ML estimates for materials that may not exist (not first-principles results):

When tetragonal MgPt2Ga in I4/mmm, No. 139 is calculated with ML-r2SCAN, the bulk resistivity at room temperature is 5.3 μΩ-cm.
We ran ML-r2SCAN on TaCr2C in Pnnm and found that its bulk resistivity at room temperature is 42.8 μΩ-cm.
When hexagonal HfV3B8 in P6/mmm, No. 191 is calculated with ML-r2SCAN, the bulk resistivity at room temperature is 12.5 μΩ-cm.
We ran ML-r2SCAN on orthorhombic Ca2Sr in Pnma, No. 62 and found that its bulk resistivity at room temperature is 21.5 μΩ-cm.
We ran ML-PBEsol on monoclinic Mn3CuBi16 in P21/c, No. 14 and found that its bulk resistivity at room temperature is 120 μΩ-cm.
We ran ML-PBEsol on KSr7Ni7Sn2Ge10 in P212121 and found that its bulk resistivity at room temperature is 63 μΩ-cm.
When monoclinic Li4C4As in P21/m, No. 11 is calculated with ML-r2SCAN, the bulk resistivity at room temperature is 14.0 μΩ-cm.
We ran ML-r2SCAN on tetragonal Sc4Bi2N in I4/mmm, No. 139 and found that its bulk resistivity at room temperature is 84 μΩ-cm.
We ran ML-r2SCAN on hexagonal Sc3TiZn12Pt8 in P-6m2, No. 187 and found that its bulk resistivity at room temperature is 37.6 μΩ-cm.
We ran ML-r2SCAN on trigonal La14Te29Pd7Au7 in P3m1, No. 156 and found that its bulk resistivity at room temperature is 166 μΩ-cm.
When trigonal Hf2TiP3 in P-3m1, No. 164 is calculated with ML-r2SCAN, the bulk resistivity at room temperature is 27.4 μΩ-cm.
We ran ML-PBEsol with spin–orbit coupling on tetragonal Mg6FeGa2 in P-4m2, No. 115 and found that its bulk resistivity at room temperature is 36.7 μΩ-cm.
When Zr5HfN4 in C2/m is calculated with ML-r2SCAN, the bulk resistivity at room temperature is 56 μΩ-cm.
When orthorhombic NiTe (nickel(II) telluride) in Pmmn, No. 59 is calculated with ML-PBEsol with spin–orbit coupling, the bulk resistivity at room temperature is 31.4 μΩ-cm.
We ran ML-r2SCAN on rhombohedral Ni3C (nickel carbide) in R-3c, No. 167 and found that its bulk resistivity at room temperature is 26.9 μΩ-cm.
When SrPd2Sb in R-3m is calculated with ML-PBEsol with spin–orbit coupling, the bulk resistivity at room temperature is 21.4 μΩ-cm.